Machine-learning estimates for possibly hypothetical materials (not simulated directly)

Within ML-DFT (r2SCAN), Sr<sub>8</sub>Ni<sub>4</sub>O<sub>15</sub> [Pmmm] is found to have a predicted VBM–CBM gap of 0.00 eV.